crystal; symmetry; functional; shear modulus [GPa]
MgCoGa4Se8; C2/m; ML-r2SCAN+U; 21.9
BaNiIn2; Cmcm; ML-r²SCAN; 24.8
Ra2GdAg5S6; Imma; ML-r²SCAN; 22.4
Ni4Zn2GaPt; P4/mmm; ML-r²SCAN; 68
K18Pr16O3S32; P2; ML-r2SCAN+rVV10; 26.2
Ni5Sn2P6Au15; P4/mnc; ML-r²SCAN; 26.1
Ca2RuIn; Immm; ML-r²SCAN; 23.7
Tl2Ga(HPO3)2·2H2O; C2/m; ML-r2SCAN+U; 11.0